ML estimates for materials that may not exist (not simulated directly):

Within ML-r2SCAN, WRuIr2 [Ama2] is found to have a plasma frequency of 4.84 eV.
intermetallic MgZr<sub>2</sub>Rh<sub>2</sub> [P4/mbm] was studied in ML-r2SCAN, where its plasma frequency equals 3.65 eV.
Within ML-r2SCAN, intermetallic MgYAl [I4/mmm] is found to have a plasma frequency of 3.18 eV.
inverse Heusler Fe<sub>2</sub>CrGa was studied in ML-r2SCAN, where its plasma frequency equals 4.47 eV.
Within ML-r2SCAN, Ba2Sr4Zr3Ag3 [R3] is found to have a plasma frequency of 1.40 eV.
intermetallic Mg<sub>3</sub>Pt<sub>4</sub> [R-3] was studied in ML-r2SCAN, where its plasma frequency equals 3.84 eV.
CaMg<sub>4</sub>Ti<sub>2</sub>Ni<sub>2</sub>Sn<sub>2</sub> [R-3m] was studied in ML-r2SCAN, where its plasma frequency equals 2.15 eV.
Ti2Au2Co [I4/mmm] was studied in ML-r2SCAN, where its plasma frequency equals 3.44 eV.
Hf3TiZn2 [P4mm] was studied in ML-r2SCAN, where its plasma frequency equals 3.22 eV.
Within ML-r2SCAN, Hf<sub>4</sub>Ta<sub>5</sub>Al<sub>3</sub>Mo<sub>12</sub>W<sub>13</sub> [R3m] is found to have a plasma frequency of 3.53 eV.
ordered Mg<sub>0.5</sub>Zn<sub>0.5</sub>Co<sub>2</sub> [F-43m] was studied in ML-r2SCAN, where its plasma frequency equals 5.98 eV.
Within ML-r2SCAN, La6AgPt5 [P2/m] is found to have a plasma frequency of 4.44 eV.
Within ML-r2SCAN, HfZnFe [P63/mmc] is found to have a plasma frequency of 3.72 eV.
lanthanum ruthenium germanide (La<sub>2</sub>Ru<sub>12</sub>Ge<sub>7</sub>) [P-6] was studied in ML-r2SCAN, where its plasma frequency equals 1.89 eV.
Ca6Hf5Ge3PtRh5 [Pmmm] was studied in ML-r2SCAN, where its plasma frequency equals 2.73 eV.
Within ML-r2SCAN, La<sub>6</sub>Y<sub>4</sub>Al<sub>5</sub>B<sub>10</sub>Rh<sub>25</sub> [R-3m] is found to have a plasma frequency of 2.66 eV.
Within ML-r2SCAN, intermetallic SrCaPt<sub>2</sub>Zn<sub>2</sub> [P-3m1] is found to have a plasma frequency of 4.87 eV.
intermetallic Sc<sub>4</sub>PtMg<sub>3</sub> [R-3m] was studied in ML-r2SCAN, where its plasma frequency equals 3.11 eV.
Within ML-r2SCAN, Pr<sub>2</sub>HoAl<sub>8</sub>Zn<sub>17</sub>Co<sub>2</sub> [I-4m2] is found to have a plasma frequency of 2.76 eV.
Within ML-r2SCAN, Al4Fe3Co2Ge6C3 [Pmmn] is found to have a plasma frequency of 2.26 eV.
Hf<sub>9</sub>Nb<sub>4</sub>B<sub>7</sub>Pt<sub>15</sub> [P3m1] was studied in ML-r2SCAN, where its plasma frequency equals 2.26 eV.
intermetallic YHfRu<sub>2</sub> [P4/mmm] was studied in ML-r2SCAN, where its plasma frequency equals 5.84 eV.
Mn2NiPtSb2 [P63/mmc] was studied in ML-r2SCAN, where its plasma frequency equals 4.38 eV.
Within ML-r2SCAN, Hf2TiRe4Si6Rh3 [R3m] is found to have a plasma frequency of 2.13 eV.